At the ML-r2SCAN+rVV10 with HSE06 band edges level, orthorhombic SrCaSi(001) contacted by cubic TiN(100), lattice match 3 (remark: this method failed a lab check) shows a φ_Bp of 0.27 eV. According to ML-r2SCAN+rVV10 with HSE06 band edges, tetragonal InGaSb2(100) [zincblende (110)] contacted by cubic Cr3Si(100) (remark: this method failed a lab check) has a φ_Bp of 0.13 eV. At the ML-r2SCAN+rVV10 with HSE06 band edges level, orthorhombic LaOS(201) contacted by tetragonal Co2B(110) (remark: this method failed a lab check) shows a φ_Bp of 0.93 eV. According to ML-r2SCAN+rVV10 with HSE06 band edges, trigonal BaMg2As2(10-11) contacted by orthorhombic CuSe2(101) (remark: this method failed a lab check) has a φ_Bp of 0.14 eV. At the ML-r2SCAN+rVV10 with HSE06 band edges level, cubic BeSe(110) contacted by cubic HfMo2(100) (remark: this method failed a lab check) shows a φ_Bp of 2.01 eV. According to ML-r2SCAN+rVV10 with HSE06 band edges, P-3m1 ZrTe2(0001) on C2/c SrGa4O7(100) (remark: this method failed a lab check) has a φ_Bp of 2.09 eV. According to ML-r2SCAN+rVV10 with HSE06 band edges, hexagonal AlN(11-20) contacted by cubic YMg(110) (remark: this method failed a lab check) has a φ_Bp of 3.23 eV. At the ML-r2SCAN+rVV10 with HSE06 band edges level, tetragonal SrMoO4(112) contacted by cubic Al(110) (remark: this method failed a lab check) shows a φ_Bp of 4.75 eV. According to ML-r2SCAN+rVV10 with HSE06 band edges, monoclinic GeS2(001) contacted by hexagonal Ti(0001) (remark: this method failed a lab check) has a φ_Bp of 1.88 eV. At the ML-r2SCAN+rVV10 with HSE06 band edges level, Pnnm NiSb2(010) on Fm-3m ZrO2(110) (remark: this method failed a lab check) shows a φ_Bp of 3.33 eV. According to ML-r2SCAN+rVV10 with HSE06 band edges, tetragonal Ba2OTe(001) contacted by tetragonal Pt2Si(101) (remark: this method failed a lab check) has a φ_Bp of 1.49 eV. According to ML-r2SCAN+rVV10 with HSE06 band edges, P63/mmc Hf2S(0001) on Im-3 IrSb3(110) (remark: this method failed a lab check) has a φ_Bp of -0.10 eV.